ML estimates for known or invented materials (not calculations):

Calculations on Y<sub>2</sub>TiP<sub>3</sub> [P-3m1] with ML-r2SCAN, quasi-harmonic to first order yield a mean linear thermal expansion coefficient at 300 K from r2SCAN of 10 ppm/K.